Predictions of a model fitted to DFT.

ZnTaO3 in Pm-3m, neutral O vacancy
functional: ML-r²SCAN
change of the net moment by a vacancy: -0.004 μB

Tl2Nb4O11 in P21/m, neutral Nb vacancy
functional: ML-r²SCAN
change of the net moment by a vacancy: 1.212 μB